Surrogate-model predictions

crystal	symmetry	case	theory	remark	+1/0 level relative to the VBM [eV]
monoclinic HfO2	P21/c	nearest-neighbour configuration of W at a site normally held by Hf and Fe at an interstitial site	ML-estimated HSE06	shallow levels aren't counted	3.65